{"compound": "Ga2HfO5", "space_group": "Cmcm, no. 63", "system": "N_O, growth conditions giving the lowest defect formation energy", "method": "ML-r2SCAN with HSE06 band edges", "remark": "further charges may be stable", "formation energy (charge -1, Fermi level at VBM) [eV]": 4.5}
{"compound": "CeNiSi", "space_group": "P4/nmm, no. 129", "method": "ML-r2SCAN+rVV10", "maximum atomic magnetic moment μ_max [μ_B]": 0.8}